Rough figures, taken from calculations and perturbed at random

formula & system & theory & result \\
\hline
m-HfO2 & complex of S on the O site and Ti replacing a Hf atom & approximate HSE06 & depth of the 0/-1 level below the CBM 1.68 eV \\
SiC & Se_Si-V_Si pair with charge -2, 4H & approximate HSE06 & activation energy for migration (within the (0 0 1) plane) 5.56 eV \\